Estimated by a model fitted to DFT

* Pt(111) on LiAlO2(100) (γ-LiAlO2 structure): ML-predicted r2SCAN+rVV10 (remark: this method failed a lab check: a work of adhesion's change between two substrates) reversible work per unit area to separate the interface into two free surfaces 0.65 J/m2